Estimated by a model fitted to DFT

## monoclinic HfO2 [P21/c], Be on Hf's site next to F on O's site
ML-HSE06 results
remark: shallow levels aren't counted
transition level above valence band (+2/+1): 0.44 eV